Compound & Symmetry & Functional & Remark & Result \\
\hline
Al2V3Cr3Ga3B6 & P6/mmm & ML-r2SCAN & - & density 5.72 g/cm^3 \\
MgPt4Zn2Bi & P4/mmm & ML-r2SCAN & - & first (lowest) plasmon energy 14.2 eV \\
orthorhombic CrMnCdS$_{4}$ & Imma & ML-r2SCAN & - & stiffness matrix element C$_{11}$ 120 GPa \\
orthorhombic CoNaK$_{2}$F$_{6}$ & Immm & ML-r²SCAN+U & - & stiffness matrix element C$_{13}$ 31 GPa \\
tetragonal Al$_{2}$CuNi$_{5}$ & I4/mmm & ML-r2SCAN & - & first (lowest) plasmon energy 17.2 eV \\
orthorhombic W$_{2}$CuP$_{4}$ & Immm & ML-r2SCAN & - & minimum plasma frequency 2.86 eV \\
Co4TiO8 & C2/m & ML-r²SCAN shifted to the HSE06 gap & - & direct absorption edge (α = 10 μm⁻¹) 3.46 eV \\
β-Ga$_{2}$O$_{3}$(010)/TiSi$_{2}$ interface & - & ML-r²SCAN with HSE06 band edges & this method failed a lab check & hole injection barrier 4.04 eV \\
orthorhombic Sr$_{2}$Nb$_{3}$CuSi$_{6}$Ni & Cmm2 & ML-r2SCAN & - & DOS(E$_{F}$) 0.380 per eV per atom \\
trigonal Co$_{2}$NaFr$_{3}$O$_{8}$ & P$\bar{3}$m1 & ML-HSE06 & - & index of refraction (n) 1.80 \\
MgP2O6 & C2/m & ML-r²SCAN+rVV10 & - & highest phonon frequency ω$_{max}$ 1343 cm⁻¹ \\
Li2CoAs2At2 & P-1 & ML-r2SCAN & - & binding energy of the electron polaron 22 meV \\